Machine-learning estimates, not calculations

compound  space group  case  functional  result
monoclinic HfO2  P21/c  Si on O's site next to interstitial Li  ML-DFT-HSE06  complex binding energy for Fermi level at the conduction band minimum (positive = bound) 0.37 eV
4H-carborundum  -  C-Fe pair (C_Si–Fe_i)  surrogate DFT-HSE06  complex binding energy for Fermi level in the middle of the gap (positive = bound) 1.18 eV
wurtzite GaN  P63mc  Ag on Ga's site next to La on Ga's site  ML-predicted DFT-HSE06  complex binding energy for Ag_Ga^+1 + La_Ga^0 ⇌ (Ag_Ga-La_Ga)^+1 (positive = bound) 0.38 eV
diamond cubic elemental silicon  Fd-3m, #227  Ga-Se pair (GaSi–SeSi)  ML-predicted DFT-HSE06  complex binding energy for neutral defects (positive = bound) 1.89 eV
alpha-aluminum(III) oxide  R-3c, #167  P-Re pair (PAl–ReAl)  ML-DFT-HSE06  complex binding energy for P_Al^0 + Re_Al^0 ⇌ (P_Al-Re_Al)^0 (positive = bound) 1.29 eV
wurtzite aluminium nitride  P63mc, #186  C-Al pair (C_N–Al_i)  surrogate DFT-HSE06  complex binding energy for Fermi level at the valence band maximum (positive = bound) -0.35 eV
c-diindium trioxide  -  F-C pair (F_O–C_i)  ML-predicted DFT-HSE06  complex binding energy for F_O^+1 + C_i^0 ⇌ (F_O-C_i)^+1 (positive = bound) 0.38 eV